Machine-learning estimates, not calculations

InSb(110) (F4̄3m) on RuSi(100) (P2₁3) / estimated r²SCAN+rVV10 / work of separation W_sep 1.67 J/m²
BiInO₃(100) (Pna2₁) on AlO₂H(100) (Pnma) / estimated r²SCAN+rVV10 / work of separation W_sep 0.96 J/m²
TaNi₃(100) (Pmmn) on Cr₃C(010) (Pnma) / estimated r²SCAN+rVV10 / work of separation W_sep 5.59 J/m²
HoS(100) (Fm3̄m) on Hf₅Si₃(101̄0) (P6₃/mcm) / estimated r²SCAN+rVV10 / work of separation W_sep 2.22 J/m²
P6222 TaGe2(10-10) on Fm-3m Cu(100) / estimated r²SCAN+rVV10 / work of separation W_sep 2.73 J/m²
CoGa(110) (Pm3̄m) on GeO₂(101) (P4₂/mnm) / estimated r²SCAN+rVV10 (remark: this method failed a lab check: work of separation) / work of separation W_sep 1.31 J/m²
C2/m Hf2Te(001) on Cmc21 Ca3Ti2O7(100) / estimated r²SCAN+rVV10 (remark: this method failed a lab check: work of separation) / work of separation W_sep 1.22 J/m²
Ca(111) (Fm3̄m) on TmAu(110) (Pm3̄m) / estimated r²SCAN+rVV10 / work of separation W_sep 1.54 J/m²
Fe(110)/Hf-ended HfB₂(0001) (aluminium diboride structure) interface / estimated r²SCAN+rVV10 (remark: this method has passed no lab check, and failed one on pairs that react) / work of separation W_sep 4.87 J/m²
LaCu₂(0001) (P6/mmm) on Os(0001) (P6₃/mmc) / estimated r²SCAN+rVV10 / work of separation W_sep 3.86 J/m²
La₂O₂Te(101) (I4/mmm) on LaNbO₄(110) (C2/c) / estimated r²SCAN+rVV10 / work of separation W_sep 1.06 J/m²
YF₃(010) (Pnma) on Y₃TaO₇(110) (C222₁) / estimated r²SCAN+rVV10 / work of separation W_sep 1.49 J/m²
Sr₃GeO(100) (Pnma) on K₂SnCl₆(110) (Fm3̄m) / estimated r²SCAN+rVV10 / work of separation W_sep 1.42 J/m²
Pr(0001) (P6₃/mmc) on CaO(100) (Fm3̄m) / estimated r²SCAN+rVV10 (remark: this method failed a lab check: work of separation) / work of separation W_sep 0.88 J/m²
I4/m Ti5Te4(110) on P4/mmm TaRu(101) / estimated r²SCAN+rVV10 / work of separation W_sep 2 J/m²
Pd₃Sn(100) (Pm3̄m) on Pt(100) (Fm3̄m) / estimated r²SCAN+rVV10 / work of separation W_sep 4.46 J/m²
Ni₃C(101̄4) (R3̄c) on Ti₂N(110) (P4₂/mnm) / estimated r²SCAN+rVV10 / work of separation W_sep 5.59 J/m²
VH₂(111) (Fm3̄m) on PdCu₃(110) (Pm3̄m) / estimated r²SCAN+rVV10 / work of separation W_sep 2.57 J/m²
Hf₂Te(100) (C2/m) on Co(101̄0) (P6₃/mmc) / estimated r²SCAN+rVV10 / work of separation W_sep 2.78 J/m²
SrAg₅(112̄1) (P6/mmm) on TiGa₃(112) (I4/mmm) / estimated r²SCAN+rVV10 / work of separation W_sep 1.87 J/m²
Ag(110) (Fm3̄m) on ZrGe(001) (Pnma) / estimated r²SCAN+rVV10 / work of separation W_sep 1.91 J/m²
CdP₂(110) (Pna2₁) on ZnS(110) (F4̄3m) / estimated r²SCAN+rVV10 / work of separation W_sep 0.55 J/m²
Ac(100) (Fm3̄m) on BaSrTi₂O₆(110) (I4mm) [perovskite (100)] / estimated r²SCAN+rVV10 (remark: this method failed a lab check: work of separation) / work of separation W_sep 2.85 J/m²
ScPt₃(111) (Pm3̄m) on Cu(111) (Fm3̄m) / estimated r²SCAN+rVV10 / work of separation W_sep 3.52 J/m²